These calculated values have been blurred a little, so none is exact.

With exchange and correlation described by approximate LDA (VASP, on a learned potential's structure, mesh ang: 32), the grain boundary segregation energy per defect for a Σ11(332) grain boundary in Cu with O in hole 1 is about -1.17 eV.
The approximate hybrid DFT (HSE06) prediction for the E(solute at interface) − E(solute in bulk GaAs) of interstitial O at the GaAs/Ge(001) interface (1.55×10¹⁴ cm⁻²) (remark: a nearly equal site gives another shift) is about -0.52 eV.
Question: For ML Sb<sub>2</sub>Te<sub>3</sub> on a Tl(0001) electrode, what is the unrelaxed W<sub>sep</sub> in approximate r2SCAN+rVV10? Answer: about 0.27 J/m^2.
As for the Va<sub>Mo</sub>–F<sub>S</sub> pair in molybdenite (MoS<sub>2</sub>) (P6<sub>3</sub>/mmc), the binding energy E<sub>b</sub> (positive = bound) for neutral defects with approximate hybrid DFT (HSE06) comes out at about 2.7 eV.
Note that the approximate HSE06 with spin–orbit coupling valence band lineup (In<sub>0.9375</sub>Al<sub>0.0625</sub>As<sub>0.5625</sub>P<sub>0.4375</sub> measured from In<sub>0.4375</sub>Ga<sub>0.5625</sub>As<sub>0.8125</sub>P<sub>0.1875</sub>) for In<sub>0.9375</sub>Al<sub>0.0625</sub>As<sub>0.5625</sub>P<sub>0.4375</sub>/In<sub>0.4375</sub>Ga<sub>0.5625</sub>As<sub>0.8125</sub>P<sub>0.1875</sub>, coherently strained to (001)-oriented InP is 0.11 eV.
Q: What is the approximate hybrid DFT (HSE06) metastable (3-/4-) level relative to the valence band maximum for the Sr<sub>Hf</sub>–Sr<sub>Hf</sub> pair in ferroelectric orthorhombic HfO<sub>2</sub>? A: about 1.40 eV.
Within the approximate DFT (r2SCAN) approximation, the segregation energy from bulk Si for the Si<sub>0.5</sub>Ge<sub>0.5</sub>/Si(001) heterojunction with Mg on an interfacial Ge or Si site (1.69×10¹⁴ cm⁻²) (remark: the alloy is an ordered stand-in) takes the value -0.47 eV.
For the Si<sub>0.5</sub>Ge<sub>0.5</sub>/Si(001) heterojunction with P on an interfacial Ge or Si site (1.69×10¹⁴ cm⁻²) (remark: the alloy is an ordered stand-in), we find the approximate hybrid DFT (HSE06) E(solute at interface) − E(solute in bulk Si<sub>0.5</sub>Ge<sub>0.5</sub>) to be about -0.10 eV.
For the conduction band lineup (MoTe<sub>2</sub> measured from GaS) of MoTe2 on GaS, approximate r2SCAN+rVV10 with HSE06 band edges yields -0.6 eV.
The value we adopt for the approximate r2SCAN+rVV10 unrelaxed W<sub>sep</sub> of monolayer WSe2 on ZrC(100) is 0.6 J/m^2.
Approximate HSE06 with spin–orbit coupling | the As-doped a-Ti<sub>0.50</sub>(Si,Ge)0.50/Si<sub>0.5</sub>Ge<sub>0.5</sub> contact (wide sample 10, dopant on Si site 2 in plane 3, coordination: 2 Ge + 2 Si) | bulk-to-site segregation energy | -0.83 eV
For the conduction band lineup (InAs measured from GaAs<sub>0.3125</sub>Sb<sub>0.6875</sub>) of GaAs<sub>0.3125</sub>Sb<sub>0.6875</sub>/InAs, coherently strained to (001)-oriented GaAs<sub>0.3125</sub>Sb<sub>0.6875</sub>, approximate HSE06 with spin–orbit coupling yields about -0.64 eV.
We consider vacancy-mediated vanadium diffusion on the Ru sublattice in Ru, for which the approximate DFT (r2SCAN) binding energy of the solute-vacancy pair (positive when bound) is 0.0 eV.
For the O<sub>i</sub>–S<sub>O</sub> pair in β-Ga<sub>2</sub>O<sub>3</sub> (C2/m) (remark: S_O–O_i(+2) has rearranged away from the named sites), the approximate DFT (r2SCAN) (2+/0) level relative to the valence band maximum is about 1.1 eV.
The table lists the approximate DFT (r2SCAN) valence band lineup (Si<sub>0.75</sub>Ge<sub>0.25</sub> measured from Si) for the interface of Si0.75Ge0.25 on Si(110) (remark: the alloy is an ordered stand-in) as about 0.08 eV.
If approximate r2SCAN+rVV10 with HSE06 band edges is used for F-43m ScPtSb(100) on P-3m1 CaMg2Sb2(10-11), the resulting valence band lineup (ScPtSb measured from CaMg<sub>2</sub>Sb<sub>2</sub>) is 0.94 eV.
Approximate r2SCAN with hybrid band edges | GaN with an a-Ti<sub>0.9</sub>Ta<sub>0.1</sub>O<sub>2.05</sub> overlayer (remark: a learned potential made the glass) | valence-edge offset (barrier for holes) | about 1.5 eV
